Neural-network predictions for materials that may not exist:

crystal	symmetry	functional	hole Frohlich coupling
rhombohedral CuO8Sc4Y	R3m	ML-r2SCAN	8.4
trigonal CaO4RaZr	P-3	ML-r2SCAN	6.4
monoclinic FeGa6MgMnS5Se8	C2	ML-r2SCAN+rVV10 and r2SCAN	2.14
tetragonal Mg2O4Ru	P4_122	ML-r2SCAN	2.73
orthorhombic AgBaNaO4Si	P2_12_12_1	ML-r2SCAN	6.6
Ba3TeS2	Immm	ML-r2SCAN+rVV10 and r2SCAN	2.49
HfSe3	Cmcm	ML-r2SCAN+rVV10 and r2SCAN	0.55
Ba3CaHf4O12	Pm	ML-r2SCAN	4.4
spinel CdO4Rh2	-	ML-r2SCAN	1.37
monoclinic La2O7Po2	Cm	ML-r2SCAN	4.6
monoclinic lithium yttrium polyphosphate (LiYP4O12)	C2/c	ML-r2SCAN	11.8
monoclinic Be3K4O5	C2/c	ML-r2SCAN	13.7